SnCa3O4(01-18) slab [#160] | ML-r2SCAN | ionization potential: 3.68 eV
TiCuO3(10-10) slab [#189] | ML-r²SCAN+U+rVV10 | ionization potential: 6.63 eV
AlGaGeO5(112) slab [#14] | ML-r2SCAN | ionization potential: 7.53 eV
AlCdIn2S3Br(210) slab [#31] | ML-r2SCAN | ionization potential: 5.51 eV
K2NiC2N2(101) slab [#136] | ML-r²SCAN+rVV10 | ionization potential: 3.21 eV
Be4IrEr(210) slab [#216] | ML-r²SCAN+rVV10 (remark: 4f levels left out) | ionization potential: 3.78 eV
UO2(SeO4) [C2/m], (001) surface | ML-r²SCAN+rVV10 | ionization potential: 8.98 eV
Sc8K7SbTe18(331) slab [#12] | ML-r²SCAN+rVV10 | ionization potential: 4.63 eV
SnCr5S8(010) slab [#1] | ML-r2SCAN | ionization potential: 5.26 eV
WTh3N6(31-42) slab [#148] | ML-r2SCAN | ionization potential: 3.64 eV
Al12Sr8O24TeS(100) slab [#215] | ML-r2SCAN | ionization potential: 3.93 eV
CsF(20-21) slab [#194] | ML-r2SCAN | ionization potential: 5.35 eV